Estimates, from a fitted model

ML-estimated bulk modulus [GPa]
dinickel germanide 178
nickel dioxide 75
GdIO 38.1
Sm₄Cr₆Ge₃O₁₈ 173
Li₃InF₆ 52
Mo₀.₂₄₂₅S₀.₇₂₇₅Sb₂ 53
Sr₂Cu₀.₂₅Zn₀.₇₅WO₆ 142
RbPS₂ 13.9
In₁₀Mo₃S₂₄ 25.5
BaAl3HF10 60
ZrCrO 174
Zr₄Cr₇W₂Se₁₀ 68
Fe₀.₇₃Mn₀.₂₇O 145
Nb₆PdSiC₄ 221
Ir₀.₅Ru₀.₅ 330
ZrFeW 185
Ca₃Co₂S₆ 59
LuNiPd5 163
NiH2SeO5 54
Ir₀.₃Mo₀.₇Os₄ 385
RbEuNi₄Sb₄ 46.8
AgH₂IO₅ 42.5
Li₂CdSi 44.8
V₂SO₈ 46.1
Fe0.92Ni0.08 148
Rb₂SrCoF₇ 43.4
CeSi₂Os₂ 154
Li₀.₈Ag₀.₂ 23.0
cubic ErGePd (F4̄3m, no. 216) 118
Pr₂GaO 84
orthorhombic manganese disilicide (Pmmn, no. 59) 147
tetragonal Pr₂Si₂Zn (P4/mbm, no. 127) 80